# Estimates from a network trained on simulations

## hexagonal dinickel germanide (P-62m, hexagonal)
ML-r²SCAN results
rms Fermi velocity: 4.96 ×10⁵ m/s